README: all listed values are machine-learned estimates of what the stated method would give and should not be cited as calculations or measurements. Some random noise has been added.

The value we adopt for the ML-estimated HSE06 hybrid DFT association energy (energy released on pairing) for neutral pair from neutral constituents of the La_Si-Cu_i associate in Si is about 2.3 eV.
For the trap binding energy (last interstitial only, all species neutral, positive if trapped) for the dopant-decorated vacancy BeV in α-germanium with interstitial H attached, the ML-estimated HSE06 hybrid DFT value is 2.13 eV.
For a system consisting of a defect pair of a Na substitutional and a Nb interstitial defect in diamond-cubic Ge, the ML-estimated HSE06 hybrid DFT binding energy (neutral pair from neutral constituents, positive = bound) is 3.11 eV.
The ML-estimated HSE06 hybrid DFT number for the interstitial trapping energy of the complex formed when interstitial Zr joins a cluster of two Zn substituted next to a vacancy in diamond cubic Si (Fd-3m) (remark: all defects neutral) is 2.7 eV.
ML-estimated HSE06 hybrid DFT predicts the binding energy of the added interstitial for the Mo interstitial added to a vacancy whose nearest neighbours include two B in α-Ge (remark: all defects neutral) to be about 4.52 eV.
If ML-estimated HSE06 hybrid DFT is used for a Br substitutional complexed with a H substitutional in diamond cubic Si (Fd-3m, no. 227), the resulting binding energy (neutral defects, positive = bound) is 3.2 eV.
Here the association energy (energy released on pairing) for neutral pair from neutral constituents for the Coᵢ–Liᵢ center in diamond cubic silicon (No. 227) is given by ML-estimated HSE06 hybrid DFT as 1.03 eV.
Within ML-estimated HSE06 hybrid DFT, the pairing energy for neutral pair from neutral constituents (positive means attraction) for Ba on Si's site next to interstitial Zr in diamond cubic Si (Fd-3m) comes to about 2.8 eV.
Property: interstitial-to-cluster binding energy; system: one B atom in an interstitial position trapped by the vacancy-dopant cluster Ga2V in diamond-cubic germanium (remark: all defects neutral); ML-estimated HSE06 hybrid DFT value: 5.3 eV.
This section concerns the Se(Ge)–Nbᵢ center in α-germanium, whose association energy (neutral defects, positive if bound) in ML-estimated HSE06 hybrid DFT is 1.4 eV.
The ML-estimated HSE06 hybrid DFT result for the binding energy (positive if they attract) (between neutral defects) of a F–Ni defect pair (Fᵢ–Ni_Si) in zinc-blende SiGe (an ordered alloy) is 1.13 eV.
Result for a Fe substitutional on Si paired with a vanadium substitutional on Si in zinc blende SiGe (long-range-ordered alloy), ML-estimated HSE06 hybrid DFT level, E$_{b}$ (neutral pair from neutral constituents, > 0 is attractive): 1.42 eV.
We report the ML-estimated HSE06 hybrid DFT pair binding energy (neutral defects, > 0 is attractive) for a rhenium–titanium defect pair (Re_Si–Ti_i) in diamond cubic Si (Fd-3m) as about 2.04 eV.
Based on ML-estimated HSE06 hybrid DFT, the pairing energy for neutral defects (isolated defects minus complex) for a carbon substitutional neighboring a zirconium substitutional in diamond-cubic germanium is estimated at 1.2 eV.
We report the ML-estimated HSE06 hybrid DFT total binding energy (fully separated minus clustered, neutral charge states throughout) for a vacancy with one C and three Si on neighbouring lattice sites in Ge as about -0.05 eV.
